| Crystal | Space group | Functional | Estimated band gap [eV] |
|---|---|---|---|
| AgPaSe | P2₁ | ML-HSE06 | 0.00 |
| BePb₂Si₂O₇ | P4̄2₁m | ML-HSE06 | 4.44 |
| Ag₃Bi₇Se₁₂ | C2/m | ML-G0W0 with spin-orbit coupling | 0.46 |
| Al₅Pd₈ | P6₃mc | ML-HSE06 | 0.00 |
| ThPu2O6 | P-3m1 | ML-HSE06 | 2.72 |
| NaCa₂YTe₄ | Cmmm | ML-HSE06 | 1.89 |
| Mg₂CdO₂(SO₄) | P1̄ | ML-HSE06 | 4.82 |
| NaKSn₂As₂ | P3m1 | ML-HSE06 | 0.77 |
| AuVSe₄ | P1̄ | ML-HSE06 | 0.68 |
| LaMgNi₂Si₂ | Cm | ML-HSE06 | 0.00 |
| YbCN₂ | P321 | ML-HSE06 | 2.05 |
| CsTl₂NbS₄ | I4̄2m | ML-HSE06 | 3.04 |
| Cs₂Na₂CeSe₄ | C2/m | ML-HSE06 | 1.84 |
| C₂₁H₁₆ClNO | P1̄ | ML-HSE06 | 3.32 |
| Ca₅Sb₄O₁₅ | P321 | ML-HSE06 | 4.01 |
| Gd₂CF₂ | P3̄m1 | ML-HSE06 | 1.61 |
| AgScSiSe4 | Imma | ML-HSE06 | 0.44 |
| LiBTe₂ | I4̄2d | an ML model of an optimally tuned hybrid with spin-orbit coupling | 2.20 |
| Cs₃Sr₂PaSe₆ | P4₂22 | ML-HSE06 | 2.85 |
| RaFeF₅ | P4₂/m | ML-HSE06 | 4.95 |
| In2Zr3S6 | C2/m | ML-HSE06 | 0.00 |
| MnV₄Zn₃Ni₂Sb₈Ir₆ | Cm | ML-HSE06 | 0.05 |
| Sr₃LaCrSnTe₇ | P2₁ | ML-HSE06 | 0.84 |
| Be₂(AsTe₄)(TeH)·2H₂O | P2₁/c | ML-HSE06 | 1.17 |